Estimates for ideal, clean interfaces

gold (111) bonded to tin dioxide (100) / ML-r2SCAN+rVV10 (remark: this method failed a lab check: a work of adhesion's change between two substrates) / interfacial work of separation 0.78 J/m²
trimolybdenum silicide (100) grown on PtTe (0001) / ML-r2SCAN+rVV10 / interfacial work of separation 2.23 J/m²
YAg (110) grown on SrCaSn (100) / ML-r2SCAN+rVV10 (remark: this method failed a lab check: work of separation) / interfacial work of separation 1.11 J/m²
Cu$_{2}$CdSiSe$_{4}$ (110) grown on Ba$_{3}$P$_{14}$ (010) / ML-r2SCAN+rVV10 / interfacial work of separation 0.62 J/m²
Pm-3n V3Sb(100) on Fd-3m LuIr2(100) / ML-r2SCAN+rVV10 / interfacial work of separation 4.27 J/m²
R-3m KNdTe2(10-14) on Fm-3m SnTe(110) / ML-r2SCAN+rVV10 / interfacial work of separation 0.48 J/m²
P63/mmc Pt2B(0001) on P42/mnm MoO2(001) / ML-r2SCAN+rVV10 / interfacial work of separation 1.94 J/m²
cobalt monogermanide (001) grown on aluminum diboride (10$\bar{1}$2) / ML-r2SCAN+rVV10 / interfacial work of separation 3.48 J/m²
iron platinum (101) grown on IrGe (001) / ML-r2SCAN+rVV10 / interfacial work of separation 2.8 J/m²
hafnium nitride (100) grown on thorium monotelluride (111) / ML-r2SCAN+rVV10 / interfacial work of separation 1.63 J/m²
Fm-3m ZrC(100) on P4/nmm BaHI(001) / ML-r2SCAN+rVV10 (remark: this method failed a lab check: work of separation) / interfacial work of separation 0.36 J/m²
Fm-3m Cu(110) on Fd-3m MgCu2(111) / ML-r2SCAN+rVV10 / interfacial work of separation 3.06 J/m²